Estimated by a model fitted to DFT

When Ta2AlC(0001)/RuO2(110) is calculated with estimated r2SCAN+rVV10, the work of separation is 4.92 J/m^2.